A fitted model's guesses for materials that may not exist

With ML-r²SCAN, we obtain for CsEuSi4Rh4 (C2/m) an estimated energy band gap of 0.0 eV.